Surrogate-model predictions

{"formula": "C2/m As2Te3(001) on P212121 ZnO2H2(010)", "xc": "surrogate r2SCAN+rVV10", "W_sep [J/m^2]": 0.42}
{"formula": "Co (0001)/N-terminated TaN (0001) (tungsten carbide structure)", "xc": "surrogate r2SCAN+rVV10", "remark": "this method has passed no lab check, and failed one on pairs that react", "W_sep [J/m^2]": 3.7}
{"formula": "WN (10-12) deposited on CaS (100)", "xc": "surrogate r2SCAN+rVV10", "remark": "this method failed a lab check: work of separation", "W_sep [J/m^2]": 1.37}
{"formula": "Fd-3m LiGa(100) on I41/amd Sn(100)", "xc": "surrogate r2SCAN+rVV10", "W_sep [J/m^2]": 1.26}
{"formula": "SiTe2 (0001) deposited on Mo3Si (110)", "xc": "surrogate r2SCAN+rVV10", "W_sep [J/m^2]": 3.11}
{"formula": "I-42m Cu2HgGeS4(001) on P4/nmm PrOCl(001)", "xc": "surrogate r2SCAN+rVV10", "W_sep [J/m^2]": 0.45}
{"formula": "Pmmn Ag3Sn(100) on P21/m HfSe3(001)", "xc": "surrogate r2SCAN+rVV10", "remark": "this method failed a lab check: work of separation", "W_sep [J/m^2]": 0.79}
{"formula": "Cu3Au(111) on HfGeO4(001) (scheelite structure)", "xc": "surrogate r2SCAN+rVV10", "remark": "this method failed a lab check: a work of adhesion's change between two substrates", "W_sep [J/m^2]": 0.76}